Surrogate-model predictions for materials that may not exist

| compound | space group | functional | result |
|---|---|---|---|
| ScTa$_{4}$C$_{4}$ | Fmmm, orthorhombic | ML-r2SCAN, from the Fermi surface | mean plasma frequency 3.87 eV |
| Zr$_{9}$Mn$_{4}$Ni$_{27}$Ge$_{8}$ | Immm, orthorhombic | ML-r2SCAN | plasma frequency 1.74 eV |
| Sc$_{12}$ZnCu$_{12}$Ag$_{4}$Ru$_{3}$ | P1, triclinic | ML-r2SCAN | plasma frequency 2.70 eV |
| TiCu$_{16}$Ni$_{3}$ | P4$_{2}$/mnm, tetragonal | ML-r2SCAN | plasma frequency 3.91 eV |
| La$_{4}$ON$_{2}$ | I4/mmm, tetragonal | ML-r2SCAN | plasma frequency 3.98 eV |
| Nb$_{14}$WZn | Cmmm, orthorhombic | ML-r2SCAN | plasma frequency 5.28 eV |
| Y2Ni3AgAl4 | P-4m2 | ML-r2SCAN | plasma frequency 4.82 eV |
| Nb$_{5}$Ge$_{4}$ | P4$_{1}$2$_{1}$2, tetragonal | ML-r2SCAN | plasma frequency 2.41 eV |